ML estimates (not simulated directly):

| compound | space group | theory | result |
|---|---|---|---|
| Ba2Mn2TeSeO2 | P1 | ML-r2SCAN and r2SCAN+rVV10 | ionic contribution to the dielectric constant 7 |
| CaGa4Ge12 | Im-3 | ML-DFT (r2SCAN) | luminous transmittance T_lum for a 10 nm thin film 13 % |
| Sr2Ir3PdGa4 | Amm2 | ML-DFT (r2SCAN) | lowest bulk plasmon energy 13 eV |
| Ga6Fe2Pt3F26 | Aea2 | ML-DFT (r2SCAN) | m*h,∥c 26 m0 |
| Tl2TcBr4I2 | C2/m | ML-r2SCAN+rVV10 | cohesive energy (E_coh) 2.9 eV/atom |
| La7Co2In2 | Cmmm | ML-DFT (r2SCAN) | lowest of the three principal unscreened plasma energies 2.0 eV |
| Ag2FeGa3 | Pmm2 | ML-DFT (r2SCAN) | reflectivity at 450 nm 61 % |
| Ba10Na5Ta3Nb2O30 | Fm-3m | ML-DFT (r2SCAN) | m*_DOS,h 8 m0 |